Machine-learning estimates, not calculations

Calculations on substitutional Ba on the Ga sublattice paired with Fe at a Ga site in wurtzite GaN (P63mc) with ML-estimated HSE06 (remark: shallow levels aren't counted) yield a +1/0 thermodynamic level below the CBM of 2.67 eV.
Calculations on the Se_O-Sr_Hf pair in m-HfO2 with ML-estimated HSE06 (remark: shallow levels aren't counted) yield a +2/0 transition level relative to the CBM (downward) of 3.82 eV.
Calculations on Sb replacing a Hf atom paired with a K atom at an interstitial site in Hf0.5Zr0.5O2 in hafnia's polar orthorhombic form, with Hf and Zr in alternate (001) planes with ML-HSE06 (remark: shallow levels aren't counted) yield a distance of the +2/0 level below the conduction band of 1.86 eV.
With ML-predicted HSE06, we obtain for the Ge_La-Mo_Al pair in rhombohedral LaAlO3 (R-3c) (remark: shallow levels aren't counted) a +3/+2 thermodynamic level below the CBM of 2.51 eV.
Calculations on B on Zr's site next to Ta on Zr's site in monoclinic ZrO2 (P21/c) with surrogate HSE06 (remark: shallow levels aren't counted) yield a +2/+1 transition level relative to the CBM (downward) of 4.66 eV.
With ML-estimated HSE06, we obtain for a complex of Se on the O sublattice and the Zr-on-Si substitution at nearest-neighbour separation in quartz (SiO2) (P3221) (remark: shallow levels aren't counted) a +1/0 level below the conduction band minimum of 5.55 eV.
With estimated HSE06, we obtain for Zn on the Mg sublattice and a single B atom replacing Mg on neighbouring sites in rock-salt MgO (remark: shallow levels aren't counted) a ε(+1/0) measured down from the conduction band edge of 1.15 eV.
Calculations on the nearest-neighbour configuration of Sn substituting for Y and a single Sb atom replacing Y in cubic Y2O3 (Ia-3) with ML-HSE06 (remark: shallow levels aren't counted) yield a ε(+1/-1) measured down from the conduction band edge of 1.77 eV.
Calculations on a complex of oxygen replacing an aluminum atom and an oxygen vacancy in θ-Al2O3 with ML-predicted HSE06 (remark: shallow levels aren't counted) yield an energy of the +3/+2 transition below the conduction band bottom of 5.4 eV.
Calculations on substitutional Ag on the Mo site neighboring vanadium at an interstitial site in molybdenite (MoS2) (P63/mmc) with estimated HSE06 (remark: shallow levels aren't counted) yield a donor level (+/0) below Ec of 1.2 eV.
Calculations on the 1NN complex of Sr on the C sublattice with the Ge-on-Si substitution in 3C-SiC with estimated HSE06 (remark: shallow levels aren't counted) yield a transition level below conduction band (+2/+1) of 1.36 eV.
Calculations on one I atom in place of a host O atom directly beside Ba at a site normally held by Ti in anatase (TiO2) with ML-predicted HSE06 (remark: shallow levels aren't counted) yield a +3/+1 level below the conduction band minimum of 2.29 eV.
With ML-HSE06, we obtain for a complex of Cu on the Ga site and F in place of one As atom in zinc-blende GaAs (F-43m) (remark: shallow levels aren't counted) a distance of the 0/-2 level below the conduction band of 0.03 eV.